Estimated by a model fitted to DFT

formula	functional	remark	result
Im-3m W(111)/Pm-3m VTc(111) interface	estimated r2SCAN+rVV10	-	ideal work of separation (W_sep) 8.3 J/m²
Pna21 BiInO3(100)/Fm-3m RbF(100) interface	estimated r2SCAN+rVV10	-	ideal work of separation (W_sep) 0.4 J/m²
K(110)/HfO2(100) (polar orthorhombic hafnia type) stack	estimated r2SCAN+rVV10	this method failed a lab check: a work of adhesion's change between two substrates	separation work 0.8 J/m²
P63/mmc TaS2(0001)/I-42m Cu2CdSiTe4(110) interface	estimated r2SCAN+rVV10	this method failed a lab check: work of separation	ideal work of separation (W_sep) 0.4 J/m²